Machine-learning estimates, not calculations

{"compound": "ZnTe", "space_group": "F-43m", "system": "interstitial Pt diffusion, zinc-blende, charge +1", "method": "ML-predicted HSE06", "migration enthalpy [eV]": 0.47}
{"compound": "3C-SiC", "system": "first-neighbour pair formed by substitutional N on the Si site and one H atom in place of a host Si atom", "method": "ML-predicted HSE06", "binding energy (positive if they attract) (between neutral defects) [eV]": 2.92}
{"compound": "HfZrO4", "space_group": "Pc", "system": "Mg on Hf's site next to Na on Zr's site, an ordered alloy", "method": "estimated HSE06", "fixed-charge binding energy (q = +1) [eV]": 1.37}
{"compound": "hafnon (HfSiO4)", "system": "Be_i defect adjacent to the Zn-on-Hf substitution", "method": "surrogate HSE06", "neutral complex dissociation energy [eV]": 10.58}